# Learned estimates of DFT results (not calculations)

At the ML-r2SCAN level, GdLu2Sc2BO12 in I222 shows an average LTC at 300 K excluding isotope scattering, from r2SCAN Boltzmann transport calculations of 4.3 W/m·K.
According to ML-r2SCAN, RhSn2 in Cmce has a compression modulus of 118 GPa.
At the ML-LDA level, rhombohedral Ni4FeHf3P4 in R3 shows a predicted energy gap of 0.00 eV.
At the ML-r2SCAN+rVV10 level, bilayer Re3Se4Cl (remark: this method failed a lab check) shows a separation work of 0.339 J m-2.
According to ML-r2SCAN+rVV10, Fm-3m TiC(100) on Cmcm Ca3VN3(100) (remark: this method failed a lab check) has an interface separation energy of 1.06 J m-2.
At the ML-HSE06 level, tetragonal InMn2LiSe4(001) surface in I-42m (from the bulk band edges) shows an E_vac − E_VBM of 7.38 eV.
At the ML-r2SCAN level, Hf3Nb3ZnCr5 in P3m1 shows an enthalpy of formation of 0.08 eV atom⁻¹.
According to ML-r2SCAN+U, tetragonal Cu2YGdO2S2 in P4mm (remark: without LO-TO splitting) has a highest optical phonon frequency at Γ of 535 1/cm.
At the ML-r2SCAN level, monoclinic Sc6Sb2PS3 in C2/m shows a plasma frequency of 3.29 eV.
At the ML-r2SCAN level, monoclinic HfMn2InTl2Se8 in C2/m shows a predicted energy gap of 0.00 eV.
At the ML-r2SCAN+rVV10 with HSE06 band edges level, BaTiO3(100) (Amm2)/CsCuO(110) (Cmcm) shows a valence band discontinuity ΔE_v (positive if higher in BaTiO3) of -2.50 eV.
At the ML-r2SCAN+rVV10 level, Te85P9Ge6 glass (remark: a learned potential made the glass) shows a ΔE_form of 0.14 eV atom⁻¹.
According to ML-r2SCAN, Sr8ZnGe2 in C2/m has a compression modulus of 20.6 GPa.
According to ML-HSE06 with spin–orbit coupling, the GaSb/In0.5Ga0.5As0.125P0.875 heterojunction, pseudomorphic on AlAs(001) (remark: this method failed a lab check) has a conduction band discontinuity ΔE_c (positive if higher in In0.5Ga0.5As0.125P0.875) of -0.07 eV.
According to ML-r2SCAN+D4, tetragonal Na4OCl2 in I4/mmm has a compression modulus of 30.7 GPa.
At the ML-r2SCAN level, Ca48As27Si25 glass (remark: a learned potential made the glass) shows an ε_s of 15.0.
According to ML-r2SCAN, orthorhombic WRuCo2Mn2 in Pmmm has a compression modulus of 188 GPa.
According to ML-r2SCAN+U+rVV10, trigonal MnMg2I6 in P-31m has a hole effective mass m_h* of 1.57 m₀.
At the ML-r2SCAN+rVV10 with HSE06 band edges level, Nb5N6(0001) (P6_3/mcm) on CaS(100) (Fm-3m) (remark: this method failed a lab check) shows an E_c − E_F at the interface of 0.30 eV.
At the ML-r2SCAN level, tetragonal Ir3MgSr2Si4 in P-4m2 shows a plasma frequency of 4.18 eV.
According to ML-r2SCAN with HSE06's shift, amorphous Al62Ba30B8 oxide (remark: a learned potential made the glass; this method failed a lab check) has a predicted band gap energy by the Tauc method of 5.43 eV.
According to ML-HSE06 on a learned potential's paths, vacancy-mediated oxygen self-diffusion in orthorhombic Nb2TaRbO8 in Cmmm (ion charge: -2, path: the easiest) has a migration barrier E_m of 0.75 eV.
According to ML-r2SCAN+rVV10, SrO(100) (Fm-3m) on a ZnO(0001)A (P6_3mc) substrate (remark: this method failed a lab check) has an interface separation energy of 1.58 J m-2.
At the ML-r2SCAN+rVV10 level, amorphous W75Ni19Pb6 oxide (remark: a learned potential made the glass) shows a tensile modulus of 39.0 GPa.